Q: What does ML-r2SCAN with HSE06's shift give for a-Lu0.41Ge0.26S0.33 (remark: a learned potential made the glass; this method failed a lab check)?
A: The predicted Tauc bandgap E_g is 2.06 eV.

Task: estimate the ML-DFT-r2SCAN result for a dilute Ge solute in Mn (I-43m).
Answer: heat of solution with respect to the pure elemental solute -0.69 eV

Q: What does ML-r2SCAN+rVV10 give for a-Nb0.77La0.23O2.27 (remark: a learned potential made the glass)?
A: The formation energy per atom is -3.08 eV/atom.

Task: estimate the ML-DFT-r2SCAN result for the (1 1 0) surface of Ca4Rh3 (C2/c).
Answer: work function Φ 2.62 eV